Estimates for ideal, clean interfaces

surrogate r2SCAN+rVV10 predicts that VRh₃(100) [Pm3̄m] on MgIn₂S₄(100) [Fd3̄m] (remark: this method failed a lab check: work of separation) has a work of separation per unit area of 2.42 J m-2.